# ML estimates for possibly hypothetical materials (not first-principles results)

Within ML-r2SCAN with HSE06 band edges, ErGa3 on Ge(111) (remark: this method failed a lab check; 4f levels left out) is found to have an E_c − E_F at the interface of 0.42 eV. Within ML-r2SCAN with HSE06 band edges, a Ta2B/Si(110) Schottky contact (remark: this method failed a lab check) is found to have an E_c − E_F at the interface of 0.42 eV. Within ML-r2SCAN with HSE06 band edges, Ni on Si(001) (remark: this method failed a lab check) is found to have an E_c − E_F at the interface of 0.54 eV. Within ML-r2SCAN with HSE06 band edges, an Au2Pb/ZnO(0001) Schottky contact (remark: this method failed a lab check) is found to have an E_c − E_F at the interface of -0.24 eV. a LaRh2/β-Ga2O3(100) Schottky contact was studied in ML-r2SCAN with HSE06 band edges (remark: this method failed a lab check), where its E_c − E_F at the interface equals 0.19 eV. an YCu2/GaAs(110) Schottky contact was studied in ML-r2SCAN with HSE06 band edges (remark: this method failed a lab check), where its E_c − E_F at the interface equals 0.48 eV. a Zr3Si2/SiGe(100) Schottky contact was studied in ML-r2SCAN with HSE06 band edges (remark: this method failed a lab check), where its E_c − E_F at the interface equals 0.46 eV. Within ML-r2SCAN with HSE06 band edges, a Gd/AlGaN2(0001) Schottky contact (remark: this method failed a lab check; 4f levels left out) is found to have an E_c − E_F at the interface of 0.95 eV. a TiAl3/Si(110) Schottky contact was studied in ML-r2SCAN with HSE06 band edges (remark: this method failed a lab check), where its E_c − E_F at the interface equals 0.38 eV. Within ML-r2SCAN with HSE06 band edges, an YRh/β-Ga2O3(100) Schottky contact (remark: this method failed a lab check) is found to have an E_c − E_F at the interface of 0.07 eV. Within ML-r2SCAN with HSE06 band edges, an YGa2/AlGaN2(10-10) Schottky contact (remark: this method failed a lab check) is found to have an E_c − E_F at the interface of 1.74 eV. Within ML-r2SCAN with HSE06 band edges, WP2 on CdTe(001) (remark: this method failed a lab check) is found to have an E_c − E_F at the interface of 0.51 eV.